Calculated results with some random noise added

Compound  Case  Functional  Remark  Charge transition level (+7/+5) below the conduction band minimum [eV]
α-Al2O3  C occupying one O site adjacent to an interstitial H atom  approximate HSE06  C_O–H_i(+7) may not be converged; C_O–H_i(+5) may not be converged; the host may rearrange around C_O–H_i(+5)  7.63